| compound | space group | method | phonon free energy Fph(1000 K) [meV/atom] |
|---|---|---|---|
| gallium orthotantalate | Pnc2 | ML-r2SCAN | -195 |
| CsLiN2H4S2O6 | P21 | ML-r2SCAN | -97 |
| Hg2SnSiAs4 | I-4 | ML-r²SCAN+rVV10 | -460 |
| Al4O3F5 | Cmcm | ML-r²SCAN+U | -157 |